Machine-learning estimates, not calculations

Calculations on Sn_int in the +2 charge state in rutile TiO2 with ML-predicted r2SCAN yield a diffusion barrier of 1.38 eV.
With estimated r2SCAN, we obtain for interstitially diffusing N carrying total charge +1 in SiC (space group P63mc) (4H) a kinetic barrier to long-range diffusion of 2.56 eV.
With estimated r2SCAN, we obtain for the -2 state of S_int in GeO2 (space group P3121) (α-quartz) a migration energy of 0.51 eV.
Calculations on Se(i)^+2 in YF3 (space group Pnma) (orthorhombic) with ML-predicted HSE06 yield an activation energy for migration of 1.3 eV.
Calculations on interstitial Ta, q = +3 in Al2O3 (space group R-3c) (corundum) with estimated HSE06 yield a migration enthalpy of 3.48 eV.
Calculations on interstitially diffusing Ni in charge state +1 in CaF2 (space group Fm-3m) (fluorite-type) with estimated r2SCAN yield a rate-limiting migration barrier of 1.55 eV.
Calculations on Nb hopping via vacancies in ZnSe (space group F-43m) (zinc-blende, on Zn's site, paired with a vacancy of Zn, charge +1) with ML-r2SCAN yield a hopping barrier for long-range diffusion of 1.72 eV.
Calculations on As substituting Zn and migrating via a Zn vacancy in the +1 charge state in ZnS (zinc-blende) with ML-predicted r2SCAN yield a migration enthalpy of 2.07 eV.
Calculations on Re_int(+2) in silicon with ML-r2SCAN yield a rate-limiting migration barrier of 1.57 eV.
With ML-estimated r2SCAN, we obtain for the interstitial B atom with charge +1 in AlN (space group P63mc) (wurtzite) a migration enthalpy of 1.29 eV.
Calculations on the As interstitial in charge state -1 in WS2 (space group P63/mmc) (bulk 2H) with ML-predicted r2SCAN yield a migration barrier of 1.04 eV.
Calculations on interstitial Ru in the +2 charge state in cuprite Cu2O with ML-predicted r2SCAN yield a rate-limiting migration barrier of 1.16 eV.
With estimated HSE06, we obtain for interstitially diffusing N, q = +1 in ZrO2 (monoclinic) a diffusion barrier of 2.55 eV.
Calculations on mobile interstitial Fe in the +2 charge state in LiTaO3 (space group R3c) (rhombohedral) with ML-r2SCAN yield a migration energy of 1.75 eV.
With ML-HSE06, we obtain for Re substituting Ga and migrating via a Ga vacancy carrying total charge +1 in GaN (wurtzite) a rate-limiting migration barrier of 3.05 eV.
Calculations on Fe hopping via vacancies in BeO (space group P63mc) (wurtzite, on Be's site, paired with a vacancy of Be, charge -4) with estimated r2SCAN yield a migration barrier of 2.06 eV.
Calculations on W migration by the interstitial mechanism in InGaAs2 (space group P-4m2) (ordered zinc-blende, charge +1) with surrogate r2SCAN yield a migration barrier of 0.77 eV.
With surrogate r2SCAN, we obtain for interstitial cobalt diffusion in CdTe (space group F-43m) (zinc-blende, charge +3) a migration barrier of 0.75 eV.
With ML-estimated r2SCAN, we obtain for tungsten migration by the interstitial mechanism in SrTiO3 (space group I4/mcm) (tetragonal, charge +4) a hopping barrier for long-range diffusion of 2.95 eV.
Calculations on P(i) carrying total charge +1 in La2O3 (hexagonal) with ML-predicted HSE06 yield a migration barrier of 1.23 eV.
With surrogate r2SCAN, we obtain for N hopping via vacancies in AlAs (space group F-43m) (zinc-blende, on As's site, paired with a vacancy of As, charge -2) a hopping barrier for long-range diffusion of 2.63 eV.
With ML-predicted HSE06, we obtain for the Sb_Ge-V_Ge pair carrying total charge -2 in Ge (space group Fd-3m) (diamond-cubic) a hopping barrier for long-range diffusion of 0.9 eV.
Calculations on Zr in interstitial configuration in the +4 charge state in LaAlO3 (space group R-3c) (rhombohedral) with surrogate r2SCAN yield a migration enthalpy of 2.82 eV.
With estimated r2SCAN, we obtain for S on interstitial sites with charge +2 in SnO (tetragonal) a migration barrier of 1.09 eV.